Estimated by a model fitted to DFT

[ML-r2SCAN+rVV10] Cmcm CaTi₂O₄(021) with a Fm-3m TaN(100) overlayer: work of separation = 3 J m-2
[ML-r2SCAN+rVV10] Fm-3m NiSi2(110) on I4/mcm Mo2B(101): work of separation = 4.2 J m-2
[ML-r2SCAN+rVV10] Ni(111) on top of WO₂(111) (remark: this method has passed no lab check, and failed one on pairs that react): work of separation = 2.2 J m-2
[ML-r2SCAN+rVV10] Zr(0001) on top of Hf-terminated SrHfO₃(101) (remark: this method failed a lab check: a work of adhesion's change between two substrates): work of separation = 2 J m-2
[ML-r2SCAN+rVV10] Bi(0001) on MoN(10−10) (δ-MoN structure) (remark: this method has passed no lab check, and failed one on pairs that react): work of separation = 0.7 J m-2
[ML-r2SCAN+rVV10] C2/c SrGa4O7(100) on P63/mmc WS2(0001): work of separation = 0.3 J m-2
[ML-r2SCAN+rVV10] I4₁/a CaWO₄(001) with an I4/m Hf₅Te₄(110) overlayer (remark: this method failed a lab check: work of separation): work of separation = 0.9 J m-2
[ML-r2SCAN+rVV10] P63mc ZnO(0001)A on R-3 MgPSe3(0001): work of separation = 1.1 J m-2
[ML-r2SCAN+rVV10] Pm-3m ScRh₃(110) with an I-42m V₃S(110) overlayer: work of separation = 3.9 J m-2
[ML-r2SCAN+rVV10] Fm-3m Au(110) with a P-62m Pd₂Ge(10-10) overlayer: work of separation = 2.5 J m-2
[ML-r2SCAN+rVV10] Pb(001) on SiC(10−10) (4H structure) (remark: this method failed its lab check): work of separation = 1.7 J m-2
[ML-r2SCAN+rVV10] I-42m Cu2CdSiTe4(001) on R-3m Ca2PI(10-14): work of separation = 0.7 J m-2
[ML-r2SCAN+rVV10] R-3m Y₂C(0001) with a Pbcn W₂C(101) overlayer: work of separation = 3.3 J m-2
[ML-r2SCAN+rVV10] Ta(110) on top of Mo₂C(111) (remark: this method has passed no lab check, and failed one on pairs that react): work of separation = 4.5 J m-2
[ML-r2SCAN+rVV10] Pm-3m ErMg(100) with a Pm-3n Nb₃Au(110) overlayer: work of separation = 3.3 J m-2
[ML-r2SCAN+rVV10] F-43m SiC(111)A on Fm-3m Cs2SnCl6(111): work of separation = 0.9 J m-2